Estimates from a network trained on simulations for possibly hypothetical materials.

We ran ML-r2SCAN+rVV10 on Ta6CoSb2 (P-62m) and found that its maximum local magnetic moment is 0.335 μ_B.